These calculated values have been blurred a little, so none is exact

HfO2 [Pca21], N on O's site next to N on O's site by approximate DFT-HSE06 (remark: N_O–N_O(+4) may not be converged) => transition level above valence band (+4/+3) 1.69 eV
ordered Hf₀.₅Zr₀.₅O₂ [Pc], vacancy-aluminum pair (V_{O}–Al_{Zr}), ordered alloy structure by approximate DFT-HSE06 => binding energy (positive if they attract) (Al_Zr(-1) + v_O(+1) → Al_Zr–v_O(0)) 0.79 eV
3C-carborundum [F4̄3m], oxygen-boron pair (O_{C}–B_{C}) by approximate DFT-HSE06 => binding energy (positive if they attract) (between neutral defects) 2.55 eV
β-trisilicon tetranitride, vacancy-titanium pair (V_{Si}–Ti_{Si}) by approximate DFT-HSE06 (remark: the host may rearrange around Ti_Si–v_Si(-1); Ti_Si–v_Si can rearrange into a lower defect; v_Si can rearrange into a lower defect) => binding energy (positive if they attract) (Ti_Si(0) + v_Si(-1) → Ti_Si–v_Si(-1)) 0.56 eV
w-aluminium nitride, vacancy-boron pair (V_{N}–B_{Al}) by approximate DFT-HSE06 (remark: B_Al–v_N(-3) can rearrange into a lower defect; B_Al–v_N can rearrange into a lower defect) => binding energy (positive if they attract) (B_Al(0) + v_N(-2) + e⁻ → B_Al–v_N(-3)) 0.92 eV
Al2O3 [R-3c], vanadium migration by the interstitial mechanism, corundum, charge +2, unpaired electrons: 3 by approximate DFT-r2SCAN => migration barrier (along [0 0 1]) 3.3 eV